Q: What does ML-r2SCAN give for the a-SiO₂/a-HfO₂ heterostructure with a ternary oxide interlayer of 50 cation% Dy and 50 cation% Mo (remark: a learned potential made the glass; this method failed a lab check; the HfO2 is largely crystalline)?
A: The threshold voltage shift is -0.24 V.

Task: estimate the ML-RPBE result for the (011) surface of Ag5Si2F13 (P-1).
Answer: adsorption energy of atomic hydrogen at the GGA-RPBE level 0.6 eV

Q: What does ML-r2SCAN give for a neutral N vacancy in Ti12P2W6CN3 (C2/m) (N-rich)?
A: The defect formation enthalpy ΔHf is 3.9 eV.

Q: What does ML-r²SCAN with HSE06's shift give for amorphous Al87Sr13 oxide (remark: a learned potential made the glass; this method failed a lab check)?
A: The predicted Tauc optical gap is 5.5 eV.